Estimates for ideal, clean interfaces

Pa-3 PdAs2(110) on Pm-3m Ni3Ge(110) by ML-r2SCAN+rVV10 -> work of separation W_sep 3.33 J m⁻²
Fd-3m ZrW2(111) on I4/mmm Sr2TiO4(001) by ML-r2SCAN+rVV10 (remark: this method failed a lab check: work of separation) -> work of separation W_sep 1.44 J m⁻²
R-3 Mo3Te4(01-12) on Fm-3m Co2FeAl(110) by ML-r2SCAN+rVV10 -> work of separation W_sep 1.27 J m⁻²
I4/mcm CuAl2(211) on P6/mmm HfB2(0001) by ML-r2SCAN+rVV10 -> work of separation W_sep 4.19 J m⁻²
cubic YPt₃(110)/hexagonal Hf₂S(101̄0) stack by ML-r2SCAN+rVV10 -> work of separation W_sep 3.84 J m⁻²
cubic ScRh₃(100)/orthorhombic Ni₂Ge(001) stack by ML-r2SCAN+rVV10 -> work of separation W_sep 3.86 J m⁻²
C2/m NbSb2(10-1) on I4/mcm V5Si3(100) by ML-r2SCAN+rVV10 -> work of separation W_sep 2.71 J m⁻²
cubic SrTiO₃(100)/cubic YNiSb(100) stack by ML-r2SCAN+rVV10 -> work of separation W_sep 1.68 J m⁻²
C2/m TiO(001) on Im-3m Cr(100) by ML-r2SCAN+rVV10 -> work of separation W_sep 2.19 J m⁻²
tetragonal Hf₅Te₄(100)/cubic PbTe(110) stack by ML-r2SCAN+rVV10 (remark: this method failed a lab check: work of separation) -> work of separation W_sep 0.41 J m⁻²
Pnma ZrGe(110) on P63/mmc Os(10-11) by ML-r2SCAN+rVV10 -> work of separation W_sep 4.07 J m⁻²
orthorhombic PtGe₂(101)/cubic Fe(100) stack by ML-r2SCAN+rVV10 -> work of separation W_sep 3.45 J m⁻²
cubic Fe₃Al(100)/hexagonal RhTe(101̄0) stack by ML-r2SCAN+rVV10 -> work of separation W_sep 2.38 J m⁻²
Ce(001) on LaScO3(100) (orthorhombic perovskite structure) by ML-r2SCAN+rVV10 (remark: this method failed a lab check: a work of adhesion's change between two substrates) -> work of separation W_sep 1.7 J m⁻²
hexagonal YGa₂(0001)/trigonal MgI₂(0001) stack by ML-r2SCAN+rVV10 (remark: this method failed a lab check: work of separation) -> work of separation W_sep 0.5 J m⁻²
cubic Ni₃Ge(110)/cubic Co₂MnSn(111) stack by ML-r2SCAN+rVV10 -> work of separation W_sep 4.65 J m⁻²